Learned estimates of DFT results for materials that may not exist (not simulated directly)

ML-r2SCAN run on K in Mo at 900 K finished: Gibbs energy of GB segregation = -2.24 eV
ML-r2SCAN run on Ca impurity in Pt at T = 600 K finished: Gibbs energy of GB segregation = -0.81 eV
ML-r2SCAN run on B impurity in Ni at T = 800 K finished: Gibbs energy of GB segregation = -1.59 eV
ML-r2SCAN run on C impurity in Rh at T = 450 K finished: Gibbs energy of GB segregation = -0.78 eV
ML-r2SCAN run on Mn impurity in Ag at T = 700 K finished: Gibbs energy of GB segregation = -0.01 eV
ML-r2SCAN run on Sb in Mo at 500 K finished: Gibbs energy of GB segregation = -1.16 eV
ML-r2SCAN run on Fe in Pt at 700 K finished: Gibbs energy of GB segregation = 0.09 eV
ML-r2SCAN run on I impurity in W at T = 550 K finished: Gibbs energy of GB segregation = -2.37 eV
ML-r2SCAN run on B impurity in Mo at T = 750 K finished: Gibbs energy of GB segregation = -2.92 eV
ML-r2SCAN run on Y impurity in Ag at T = 750 K finished: Gibbs energy of GB segregation = -0.38 eV
ML-r2SCAN run on B in Ru at 600 K finished: Gibbs energy of GB segregation = -1.66 eV
ML-r2SCAN run on I impurity in Pt at T = 700 K finished: Gibbs energy of GB segregation = -1.00 eV
ML-r2SCAN run on Tc impurity in Al at T = 400 K finished: Gibbs energy of GB segregation = -0.29 eV
ML-r2SCAN run on O in Pt at 900 K finished: Gibbs energy of GB segregation = -0.46 eV
ML-r2SCAN run on In solute in hcp Co at 400 K finished: Gibbs energy of GB segregation = -0.60 eV
ML-r2SCAN run on Cd impurity in Au at T = 700 K finished: Gibbs energy of GB segregation = -0.23 eV
ML-r2SCAN run on Y impurity in W at T = 450 K finished: Gibbs energy of GB segregation = -1.87 eV
ML-r2SCAN run on As impurity in Ta at T = 600 K finished: Gibbs energy of GB segregation = -1.44 eV
ML-r2SCAN run on Zr impurity in Co at T = 750 K finished: Gibbs energy of GB segregation = -0.98 eV
ML-r2SCAN run on Si impurity in Co at T = 500 K finished: Gibbs energy of GB segregation = -0.29 eV
ML-r2SCAN run on N in Cu at 800 K finished: Gibbs energy of GB segregation = -0.57 eV
ML-r2SCAN run on Al in Ru at 850 K finished: Gibbs energy of GB segregation = -0.36 eV
ML-r2SCAN run on F impurity in Ta at T = 700 K finished: Gibbs energy of GB segregation = -1.40 eV
ML-r2SCAN run on C impurity in Ni at T = 900 K finished: Gibbs energy of GB segregation = -0.79 eV
ML-r2SCAN run on Hg impurity in Mo at T = 750 K finished: Gibbs energy of GB segregation = -1.26 eV
ML-r2SCAN run on Cd impurity in Pt at T = 750 K finished: Gibbs energy of GB segregation = -0.19 eV
ML-r2SCAN run on In impurity in Al at T = 800 K finished: Gibbs energy of GB segregation = -0.50 eV
ML-r2SCAN run on In in Au at 700 K finished: Gibbs energy of GB segregation = -0.24 eV
ML-r2SCAN run on O in W at 600 K finished: Gibbs energy of GB segregation = -3.16 eV
ML-r2SCAN run on Hg impurity in Ag at T = 700 K finished: Gibbs energy of GB segregation = -0.13 eV
ML-r2SCAN run on Cd impurity in Pd at T = 700 K finished: Gibbs energy of GB segregation = -0.14 eV
ML-r2SCAN run on Te impurity in Ta at T = 700 K finished: Gibbs energy of GB segregation = -0.94 eV